# Properties predicted by machine learning for materials that may not exist

Calculations on a (100)-oriented surface of FrRbKAs (F-43m, no. 216) with ML-r²SCAN+rVV10 yield a surface energy γ of 0.31 J m-2.
With ML-r²SCAN+rVV10, we obtain for a fcc silver(111)/tetragonal silver aluminum sulfide (110) stack (remark: this method failed a lab check) an ideal work of separation of 0.99 J m-2.
Calculations on K2FeMnO6 (Fm-3m) with ML-r²SCAN+U (remark: without LO-TO splitting) yield a highest optical phonon frequency at Γ of 666 cm-1.
With ML-r²SCAN+U, we obtain for BiMgO(PO4) (P-1, no. 2) (remark: without LO-TO splitting) a highest optical phonon frequency at Γ of 1080 cm-1.
Calculations on a-Mg–Sb–Se (11 at.% Mg, 11 at.% Sb and 78 at.% Se) with an ML model of a learned potential yield a volumetric mass density of 4.38 g/cm3.
Calculations on Ge16H13FN2O6 (C2/c, no. 15) with ML-r²SCAN+rVV10 yield a predicted bandgap energy of 2.14 eV.
With ML-r²SCAN+rVV10, we obtain for a (001)-oriented surface of MgNb2Zn12Co3 (I422, no. 97) a work function Φ of 4.07 eV.
With ML-r²SCAN+rVV10, we obtain for the interface between gallium(010) and Pt-terminated PtCoO2(0001) (remark: this method failed a lab check) an ideal work of separation of 4.77 J m-2.
With ML-r²SCAN+rVV10 with HSE06 band edges, we obtain for the cubic rubidium chloride (110)/tetragonal Si3Ge(110) [diamond structure (100)] heterojunction a band offset VBM(film) − VBM(substrate) of -4.20 eV.
Calculations on a (01-12)-oriented surface of Ra8PtHf7O24 (P-3m1, no. 164) with ML-r²SCAN yield a surface energy γ of 1.22 J m-2.
Calculations on Sn2Pt3SiO12 (Cmm2, no. 35) with ML-HSE yield a predicted bandgap energy of 2.29 eV.
With ML-r²SCAN, we obtain for a (0001)-oriented surface of CeCuPH (P-3m1, no. 164) a surface energy γ of 0.84 J m-2.
Calculations on ScIn3 on InAlP2(001) with ML-r²SCAN yield an energy per unit interface area of 0.16 J m-2.
With ML-r²SCAN+rVV10 with HSE06 band edges, we obtain for the rock-salt sodium hydride (100)/tetragonal bismuth oxyiodide (001) heterojunction, coincidence cell 2 a band offset VBM(film) − VBM(substrate) of 1.59 eV.
Calculations on the GeSn (12.5% Sn)/Si0.09375Ge0.78125Sn0.125 interface, (001) orientation, at the in-plane lattice constant of GaAs with ML-HSE06 + SOC (remark: this method failed a lab check) yield a band offset VBM(first layer) − VBM(second layer) of 0.07 eV.
Calculations on substitutional N on the O site in monocalcium silicate (P-1, no. 2) (defect formation energy minimized over growth conditions) with ML-r²SCAN with HSE06 band edges (remark: further charges may be stable) yield a ΔH_f (E_F = E_VBM + E_g/2) of 1.61 eV.